Estimates, from a fitted model

Each compound, then its ML-estimated ΔH_f [eV/at.]
As3Y7 = -1.1
Ge5K4O12 = -2.1
PbSc = -0.55
Ca6Pt23 = -0.55
Al2S5Si = -1.2
F4S5Tc2 = -1.2
Zn2Dy2O5 = -3.0
CoSc2Si5Ti3 = -0.8